Machine-learning estimates, not calculations

Task: estimate the estimated r2SCAN+rVV10 result for a film of manganese telluride (0001) on strontium sulfide (100).
Answer: separation work 0.31 J/m^2

Q: What does estimated r2SCAN+rVV10 give for a film of TaRuSb(110) on Ca₂PI(101̄4)?
A: The separation work is 1.14 J/m^2.